crystal  symmetry  functional  crystal binding energy relative to isolated atoms [eV per atom]
orthorhombic AuPtTi3  Cmcm  ML-r²SCAN  5.25
triclinic Br2Cl4O6Pb3  P-1  ML-r²SCAN  2.89
Sr6Co3BAu2N3  P-6m2  ML-r²SCAN  4.11
tetragonal BC4La4  I4/mmm  ML-r²SCAN  6.14
Sr16Zn5Ag5  C2  ML-r²SCAN  2.07
orthorhombic Cd3O2Se  Cmc21  ML-r²SCAN  2.86
triclinic Ba3F3Se  P1  ML-r²SCAN  4.94
orthorhombic MoNTa2  Pmma  ML-r²SCAN  7.35